Machine-learning estimates, not calculations

surrogate hybrid DFT (HSE06) gives the B-N pair (B$_\text{Si}$–N$_\text{i}$) in diamond cubic Si (Fd$\bar{3}$m) a binding energy of the complex (isolated defects minus complex) for n-type limit, E$_{F}$ = E$_{c}$ of 0.31 eV.

estimated hybrid DFT (HSE06) predicts that the Be-Co pair (Be$_\text{i}$–Co$_\text{i}$) in wurtzite GaN has a binding energy of the complex (isolated defects minus complex) for p-type limit, E$_{F}$ = E$_{v}$ of -1.56 eV.

ML-estimated hybrid DFT (HSE06) predicts that the Fe-H pair (Fe$_\text{Si}$–H$_\text{i}$) in 4H-SiC has a binding energy of the complex (isolated defects minus complex) for n-type limit, E$_{F}$ = E$_{c}$ of 0.06 eV.

ML-estimated hybrid DFT (HSE06) gives the In-N pair (In$_\text{Zr}$–N$_\text{O}$) in monoclinic ZrO$_{2}$ (P2$_{1}$/c) a binding energy of the complex (isolated defects minus complex) for neutral defects of 1.95 eV.

estimated hybrid DFT (HSE06) predicts that the Re-Sr pair (Re$_\text{Hf}$–Sr$_\text{Hf}$) in HfZrO$_{4}$ (Pc) (alloy in an ordered configuration) has a binding energy of the complex (isolated defects minus complex) for Re$_\text{Hf}^{•••}$ + Sr$_\text{Hf}$′′ → (Re$_\text{Hf}$-Sr$_\text{Hf}$)$^{•}$ of 1.23 eV.

ML-estimated hybrid DFT (HSE06) predicts that the N-Na pair (N$_\text{i}$–Na$_\text{i}$) in baddeleyite-type HfO$_{2}$ has a binding energy of the complex (isolated defects minus complex) for neutral defects of 3.52 eV.

ML-predicted hybrid DFT (HSE06) gives C on Al's site next to Sn on Al's site in wurtzite AlN (P63mc) a binding energy of the complex (isolated defects minus complex) for C$_\text{Al}$′ + Sn$_\text{Al}$′ → (C$_\text{Al}$-Sn$_\text{Al}$)′′ of 1.71 eV.

ML-hybrid DFT (HSE06) gives the Cl-F pair (Cl$_\text{i}$–F$_\text{i}$) in fluorite CaF$_{2}$ a binding energy of the complex (isolated defects minus complex) for Cl$_\text{i}^{•}$ + F$_\text{i}$′ → (Cl$_\text{i}$-F$_\text{i}$)$^{×}$ of 1.19 eV.

surrogate hybrid DFT (HSE06) predicts that the Sb-Zr pair (Sb$_\text{Zn}$–Zr$_\text{Zn}$) in wurtzite ZnO (P6$_{3}$mc) has a binding energy of the complex (isolated defects minus complex) for Sb$_\text{Zn}^{•}$ + Zr$_\text{Zn}^{••}$ + e⁻ → (Sb$_\text{Zn}$-Zr$_\text{Zn}$)$^{••}$ of -0.23 eV.

ML-hybrid DFT (HSE06) predicts that the Be-Zr pair (Be$_\text{Ga}$–Zr$_\text{Ga}$) in cubic GaAs has a binding energy of the complex (isolated defects minus complex) for E$_{F}$ = E$_{v}$ + E$_{g}$/2 of 0.31 eV.

ML-estimated hybrid DFT (HSE06) gives the Re-H pair (Re$_\text{Si}$–H$_\text{i}$) in alpha-quartz SiO$_{2}$ (P3$_{2}$21) a binding energy of the complex (isolated defects minus complex) for Re$_\text{Si}^{×}$ + H$_\text{i}^{×}$ → (Re$_\text{Si}$-H$_\text{i}$)$^{×}$ of 2.49 eV.

ML-hybrid DFT (HSE06) gives Be on Al's site next to C on Al's site in α-Al2O3 (R-3c) a binding energy of the complex (isolated defects minus complex) for Be$_\text{Al}$′ + C$_\text{Al}^{•}$ → (Be$_\text{Al}$-C$_\text{Al}$)$^{×}$ of 1.01 eV.

ML-estimated hybrid DFT (HSE06) gives the Ti-H pair (Ti$_\text{C}$–H$_\text{i}$) in cubic diamond (C) a binding energy of the complex (isolated defects minus complex) for neutral defects of 0.44 eV.

ML-estimated hybrid DFT (HSE06) predicts that the As-Mn pair (As$_\text{Ga}$–Mn$_\text{Ga}$) in β-Ga$_{2}$O$_{3}$ (C2/m) has a binding energy of the complex (isolated defects minus complex) for As$_\text{Ga}^{×}$ + Mn$_\text{Ga}$′ → (As$_\text{Ga}$-Mn$_\text{Ga}$)′ of 0.07 eV.

ML-hybrid DFT (HSE06) gives the Zn-Ni pair (Zn$_\text{Mg}$–Ni$_\text{i}$) in periclase (MgO) a binding energy of the complex (isolated defects minus complex) for Zn$_\text{Mg}^{×}$ + Ni$_\text{i}^{•}$ → (Zn$_\text{Mg}$-Ni$_\text{i}$)$^{•}$ of 0.38 eV.

surrogate hybrid DFT (HSE06) predicts that the Na-P pair (Na$_\text{Sn}$–P$_\text{Sn}$) in rutile SnO$_{2}$ (P4$_{2}$/mnm) has a binding energy of the complex (isolated defects minus complex) for Na$_\text{Sn}$′′ + P$_\text{Sn}^{•}$ → (Na$_\text{Sn}$-P$_\text{Sn}$)′ of 1.7 eV.

ML-hybrid DFT (HSE06) predicts that Nb on W's site next to interstitial Mn in 2H-WSe2 (P63/mmc) has a binding energy of the complex (isolated defects minus complex) for n-type limit, E$_{F}$ = E$_{c}$ of 0.39 eV.

ML-hybrid DFT (HSE06) predicts that the Al-As pair (Al$_\text{Cu}$–As$_\text{Cu}$) in cuprite (Cu$_{2}$O) has a binding energy of the complex (isolated defects minus complex) for Al$_\text{Cu}^{×}$ + As$_\text{Cu}^{×}$ → (Al$_\text{Cu}$-As$_\text{Cu}$)$^{×}$ of 0.22 eV.

surrogate hybrid DFT (HSE06) gives the Ga-H pair (Ga$_\text{O}$–H$_\text{i}$) in sinoite (Si$_{2}$N$_{2}$O) a binding energy of the complex (isolated defects minus complex) for Ga$_\text{O}$′ + H$_\text{i}^{×}$ → (Ga$_\text{O}$-H$_\text{i}$)′ of 2.49 eV.

ML-predicted hybrid DFT (HSE06) gives B on In's site next to a vacancy of In in InGaZnO4 (P2/m) (an ordered alloy) a binding energy of the complex (isolated defects minus complex) for B$_\text{In}^{×}$ + V$_\text{In}$′′ → (B$_\text{In}$-V$_\text{In}$)′′ of 0.73 eV.

ML-predicted hybrid DFT (HSE06) gives Zn on Si's site next to a vacancy of Si in HfSiO4 (I41/amd) a binding energy of the complex (isolated defects minus complex) for p-type limit, E$_{F}$ = E$_{v}$ of 0.59 eV.

surrogate hybrid DFT (HSE06) predicts that the Hf-P pair (Hf$_\text{Si}$–P$_\text{N}$) in β-Si$_{3}$N$_{4}$ (P6$_{3}$/m) has a binding energy of the complex (isolated defects minus complex) for E$_{F}$ = E$_{v}$ + E$_{g}$/2 of -0.22 eV.

surrogate hybrid DFT (HSE06) predicts that the As-I pair (As$_\text{In}$–I$_\text{O}$) in cubic In$_{2}$O$_{3}$ has a binding energy of the complex (isolated defects minus complex) for As$_\text{In}^{×}$ + I$_\text{O}^{•}$ → (As$_\text{In}$-I$_\text{O}$)$^{•}$ of 0.79 eV.

ML-predicted hybrid DFT (HSE06) gives the Ca-Ni pair (Ca$_\text{Sr}$–Ni$_\text{i}$) in tetragonal SrTiO$_{3}$ (I4/mcm) a binding energy of the complex (isolated defects minus complex) for Ca$_\text{Sr}^{×}$ + Ni$_\text{i}^{••}$ → (Ca$_\text{Sr}$-Ni$_\text{i}$)$^{••}$ of 0.08 eV.

ML-predicted hybrid DFT (HSE06) gives Ca on Al's site next to interstitial Co in rhombohedral LaAlO3 (R-3c) a binding energy of the complex (isolated defects minus complex) for Ca$_\text{Al}$′ + Co$_\text{i}^{×}$ → (Ca$_\text{Al}$-Co$_\text{i}$)′ of 0.35 eV.